Estimated by a model fitted to DFT

film of ZrSiO4(100) on K2PdCl6(111) by ML-r²SCAN+rVV10 -> work of separation 0.54 J/m²
film of AlB2-type YSi2(10-10) on Cu(111) by ML-r²SCAN+rVV10 -> work of separation 2.49 J/m²
Fm-3m Pt(100) on Fm-3m PbSe(100) by ML-r²SCAN+rVV10 (remark: this method failed a lab check: work of separation) -> work of separation 2.12 J/m²
film of tetragonal YSi2(001) on CaAg(010) by ML-r²SCAN+rVV10 -> work of separation 1.72 J/m²
Ga(010)/Mo2N(101) stack by ML-r²SCAN+rVV10 (remark: this method has passed no lab check, and failed one on pairs that react) -> work of separation 2.7 J/m²
film of Fe4N(110) on Ni3S2(10-11) by ML-r²SCAN+rVV10 -> work of separation 2.86 J/m²
film of ScS(100) on Bi2GeTe4(0001) by ML-r²SCAN+rVV10 (remark: this method failed a lab check: work of separation) -> work of separation 0.69 J/m²
film of Nd(0001) on PdGa(100) by ML-r²SCAN+rVV10 -> work of separation 2.67 J/m²
film of SiO2(100) (I-42d) on LiOH(001) by ML-r²SCAN+rVV10 -> work of separation 0.37 J/m²
film of CsCuO(010) on InI(010) by ML-r²SCAN+rVV10 -> work of separation 0.48 J/m²
film of HgCdTe2(100) [zincblende (110)] on Ba2ZnN2(110) by ML-r²SCAN+rVV10 -> work of separation 0.65 J/m²
P42/mnm IrO2(110) on Pm-3n Mo3Si(100) by ML-r²SCAN+rVV10 -> work of separation 3.43 J/m²
Pnma PdSi(011) on C2/c LaNbO4(010) by ML-r²SCAN+rVV10 (remark: this method failed a lab check: work of separation) -> work of separation 0.96 J/m²
Mg(0001)/C-terminated W2C(110) stack by ML-r²SCAN+rVV10 (remark: this method has passed no lab check, and failed one on pairs that react) -> work of separation 2.38 J/m²
film of TiW(100) [bcc (100)] on Ti2AlN(10-10) by ML-r²SCAN+rVV10 -> work of separation 2.27 J/m²
film of Ho(0001) on AlB2-type YSi2(10-10) by ML-r²SCAN+rVV10 -> work of separation 2.79 J/m²
film of HoTl(110) on NbIr3(100) by ML-r²SCAN+rVV10 -> work of separation 4.23 J/m²
R-3m KYS2(10-14) on Pm-3m CsAu(110) by ML-r²SCAN+rVV10 -> work of separation 0.47 J/m²
film of Ru(0001) on NiAl(110) by ML-r²SCAN+rVV10 -> work of separation 4.59 J/m²
film of ZrPtGe(101) on Cu3Ge(001) by ML-r²SCAN+rVV10 -> work of separation 2.54 J/m²
film of SmSF(001) on AlGaAs2(100) [zincblende (110)] by ML-r²SCAN+rVV10 -> work of separation 0.8 J/m²
film of LaRh(010) on TiRe(111) by ML-r²SCAN+rVV10 -> work of separation 2.85 J/m²
P-62m Pd2Si(0001) on Pm-3m ZrIr3(111) by ML-r²SCAN+rVV10 -> work of separation 3.82 J/m²
film of BaS3(100) on ThCu2P2(0001) by ML-r²SCAN+rVV10 -> work of separation 0.78 J/m²